Rough figures, taken from calculations and perturbed at random

The first-neighbour pair formed by the P-on-N substitution and the Ca-on-Ga substitution in alpha-GaN was studied in approximate HSE06 (remark: Ca_Ga–P_N(+5) can rearrange into a lower defect; Ca_Ga–P_N(+5) may not be converged; Ca_Ga–P_N can rearrange into a lower defect), where its ε(+5/+1) referenced to the valence band edge equals 0.86 eV.

Ge on Al's site next to Ge on Al's site in wurtzite AlN was studied in approximate HSE06 (remark: the host may rearrange around Ge_Al–Ge_Al(-2)), where its transition level above valence band (0/-2) equals 4.81 eV.

Within approximate HSE06, a complex of N in place of one O atom and substitutional Y on the Zr sublattice in ZrSiO4 (I41/amd) is found to have a (-1/-2) level measured from the valence band maximum of 3.6 eV.

A complex of fluorine replacing an oxygen atom and substitutional lutetium on the hafnium sublattice in monoclinic HfO2 was studied in approximate HSE06 (remark: at or just beyond a band edge in HSE06), where its thermodynamic -1/-2 level above the valence band equals 5.85 eV.